However they are worded, all statements below give machine-learned estimates of the named method's results, not calculations or measurements. Some random noise has been added.

The ML-estimated r²SCAN+rVV10 functional places the relaxed work of separation (cost per unit area of detaching the film, with the impurity on the more favourable face) for Au (111) deposited over a sheet density of 1.2e15 O atoms per cm² on Sr-terminated SrHfO3 (101) (remark: this method failed a lab check: a work of adhesion's change between two substrates) at about 1.2 J m⁻².
Q: What is the ML-estimated r2SCAN interfacial work of separation (both surfaces relaxed, impurity retained by the one that binds it more strongly) for a film of Nb (110) on Ta-terminated tungsten carbide-type TaN (0001) with 0.38 ML of C at the interface (remark: not checked against measurements)? A: 6.16 J m⁻².
Checked the ML-estimated r²SCAN+rVV10 relaxed separation work for the TiN (001)/Al-terminated V2AlC (0001) boundary decorated with 7.0 atoms/nm² of B (remark: this method has passed no lab check, and failed one on pairs that react) and got 2.3 J m⁻².
When LiYF4 (101) covered first with N at a dose of 1.1e15 cm^-2 and then with Ta (110) (remark: this method failed a lab check: a work of adhesion's change between two substrates) is treated with ML-estimated r²SCAN+rVV10, the relaxed work of adhesion is 0.6 J m⁻².
With the ML-estimated r²SCAN+rVV10 functional, the relaxed film-substrate work of separation for Nb (110) on HfSi (210) with a sheet density of 1.4e15 Zr atoms per cm² between them (remark: this method has passed no lab check, and failed one on pairs that react) works out to 3.5 J m⁻².
